Within ML-r2SCAN, Ta9NbO25 (I-4) is found to have a magnitude of the hydrostatic piezoelectric strain constant of 0.00 pC/N.
ZrCoFr$_2$O$_4$ (Cmc2$_1$) was studied in ML-r2SCAN+U and HSE06, where its magnitude of the hydrostatic piezoelectric strain constant equals 1.14 pC/N.
Ca$_2$DyH$_7$ (P4$_1$2$_1$2) was studied in ML-r2SCAN, where its magnitude of the hydrostatic piezoelectric strain constant equals 0.00 pC/N.
SbRhCO (P63mc) was studied in ML-r2SCAN, where its magnitude of the hydrostatic piezoelectric strain constant equals 7.23 pC/N.
Within ML-r2SCAN+rVV10 and r2SCAN, BeHgSe$_2$ (Pna2$_1$) is found to have a magnitude of the hydrostatic piezoelectric strain constant of 0.76 pC/N.
Mg4Se3S (R3m) was studied in ML-r2SCAN, where its magnitude of the hydrostatic piezoelectric strain constant equals 0.14 pC/N.
Within ML-r2SCAN+U and HSE06, V$_5$RuO$_{12}$ (P2) is found to have a magnitude of the hydrostatic piezoelectric strain constant of 0.97 pC/N.
Ta9PaO25 (I-4) was studied in ML-r2SCAN, where its magnitude of the hydrostatic piezoelectric strain constant equals 0.01 pC/N.
Within ML-r2SCAN, Sm$_4$O$_4$Se$_3$ (Amm2) is found to have a magnitude of the hydrostatic piezoelectric strain constant of 0.40 pC/N.
Within ML-r2SCAN+rVV10 and r2SCAN, AlBiBa$_2$S$_5$ (P1) is found to have a magnitude of the hydrostatic piezoelectric strain constant of 6.26 pC/N.
LaTeCl (P63mc) was studied in ML-r2SCAN+rVV10 and r2SCAN, where its magnitude of the hydrostatic piezoelectric strain constant equals 2.37 pC/N.
Within ML-r2SCAN, Zn$_4$CuS$_5$ (P3m1) is found to have a magnitude of the hydrostatic piezoelectric strain constant of 0.59 pC/N.